Machine-learning estimates, not calculations

the PtSb(10-10)/NdS2(010) interface was studied in ML-r²SCAN+rVV10 (remark: this method failed a lab check: work of separation), where its work of separation equals 0.67 J m-2.
the K2Te(110)/Bi2S3(100) interface was studied in ML-r²SCAN+rVV10, where its work of separation equals 0.36 J m-2.
the Au(110)/ZrGe2(010) interface was studied in ML-r²SCAN+rVV10, where its work of separation equals 2.41 J m-2.
Within ML-r²SCAN+rVV10, the V(110)/VN(110) interface (remark: this method has passed no lab check, and failed one on pairs that react) is found to have a work of separation of 5.3 J m-2.
Within ML-r²SCAN+rVV10, the KNO3(11-20)/Cu2SiS3(010) interface is found to have a work of separation of 0.48 J m-2.
Within ML-r²SCAN+rVV10, the PdSb2(100)/Li2AgSb(100) interface (remark: this method failed a lab check: work of separation) is found to have a work of separation of 1.03 J m-2.
Within ML-r²SCAN+rVV10, the TmIn3(100)/V(100) interface is found to have a work of separation of 3.18 J m-2.
F-43m GaN(110) on P-3m1 SrMg2As2(0001) was studied in ML-r²SCAN+rVV10, where its work of separation equals 1.36 J m-2.
Within ML-r²SCAN+rVV10, the Pd(100)/Nb5B6(010) interface is found to have a work of separation of 4.97 J m-2.
the Ni3P(110)/HfPdSn(100) interface was studied in ML-r²SCAN+rVV10 (remark: this method failed a lab check: work of separation), where its work of separation equals 2.5 J m-2.
Within ML-r²SCAN+rVV10, Pm-3m SrMg(111) on P63/mmc Cr2AlC(0001) is found to have a work of separation of 2.51 J m-2.
the Nb3Pt(110)/Fe(110) interface was studied in ML-r²SCAN+rVV10, where its work of separation equals 4.91 J m-2.
the LiGa(111)/ZrW2(110) interface was studied in ML-r²SCAN+rVV10, where its work of separation equals 2.84 J m-2.
the Y2C(0001)/NbIr(101) interface was studied in ML-r²SCAN+rVV10, where its work of separation equals 3.12 J m-2.
the Nb2AlC(0001)/Cu3TaSe4(100) interface was studied in ML-r²SCAN+rVV10 (remark: this method failed a lab check: work of separation), where its work of separation equals 2.26 J m-2.
Within ML-r²SCAN+rVV10, P21/c Pt5Se4(001) on Cmmm Ta5B6(010) is found to have a work of separation of 2.18 J m-2.
Within ML-r²SCAN+rVV10, C2/m Pt3Si(110) on Fm-3m CoSi2(111) is found to have a work of separation of 3.36 J m-2.
Within ML-r²SCAN+rVV10, the SrSn(111)/Ti3B4(001) interface is found to have a work of separation of 1.67 J m-2.
the Be(0001)/BaZnO2(01-12) interface was studied in ML-r²SCAN+rVV10 (remark: this method failed a lab check: work of separation), where its work of separation equals 1.81 J m-2.
I41/amd Mo2N(001) on Cmcm CrB(010) was studied in ML-r²SCAN+rVV10, where its work of separation equals 5.92 J m-2.
Within ML-r²SCAN+rVV10, P6/mmm ThNi2(10-10) on P-3m1 SrMg2Sb2(0001) (remark: this method failed a lab check: work of separation) is found to have a work of separation of 2.09 J m-2.
Im-3m W(110) on Fm-3m Tl2PtCl6(110) was studied in ML-r²SCAN+rVV10 (remark: this method failed a lab check: work of separation), where its work of separation equals 1.07 J m-2.
the Os(0001)/LaInO3(001) interface was studied in ML-r²SCAN+rVV10 (remark: this method failed a lab check: a work of adhesion's change between two substrates), where its work of separation equals 2.1 J m-2.
Within ML-r²SCAN+rVV10, Pm-3m ScAl3(111) on P21/c MoO2(100) is found to have a work of separation of 2.18 J m-2.